# Approximate values from a learned model for materials that may not exist (not simulated directly)

## strontium calcium orthosilicate (P2$_1$/m, No. 11), neutral vacancy on the oxygen sublattice, O-rich
ML-r²SCAN results
formation energy: 5.99 eV

## Sc2Ga (Fm-3m), neutral Ga vacancy, Ga-rich
ML-r²SCAN results
formation energy: 2.87 eV

## vanadium neptunium germanide (VNpGe$_4$) (I4/m, No. 87), neutral vacancy on the vanadium sublattice, V-rich
ML-r²SCAN results
formation energy: 1.98 eV

## Ba-Co compound Ba$_2$Co$_7$ (R$\bar{3}$m, No. 166), neutral vacancy on the barium sublattice, Ba-rich
ML-r²SCAN results
formation energy: 0.91 eV

## Cu2CaP4 (Fdd2), neutral P vacancy, P-rich
ML-r2SCAN+rVV10 results
formation energy: 1.61 eV

## mercury beryllium telluride (Hg$_3$BeTe$_4$) (I$\bar{4}$2m, No. 121), neutral vacancy on the mercury sublattice, Hg-rich
ML-r2SCAN+rVV10 results
formation energy: 1.19 eV

## Be4Te3Se (R3m), neutral Be vacancy, Be-rich
ML-r2SCAN+rVV10 results
formation energy: 2.19 eV

## V$_2$GaPIr$_2$ (Pnma, No. 62), neutral vacancy on the vanadium sublattice, V-rich
ML-r²SCAN results
formation energy: 1.90 eV

## Ba$_3$Sc$_3$Rh$_2$Pb$_2$O$_{14}$ (Ccce, No. 68), neutral vacancy on the oxygen sublattice, O-rich
ML-r²SCAN results
formation energy: 1.99 eV

## FeCH4 (Pnma), neutral Fe vacancy, Fe-rich
ML-r²SCAN results
formation energy: 0.95 eV

## Ca$_2$PN$_3$ (Cmc2$_1$, No. 36), neutral vacancy on the calcium sublattice, Ca-rich
ML-r²SCAN results
formation energy: 5.79 eV

## Na$_6$Ge$_2$S$_7$ (C2/c, No. 15), neutral vacancy on the germanium sublattice, Ge-rich
ML-r²SCAN results
formation energy: 2.83 eV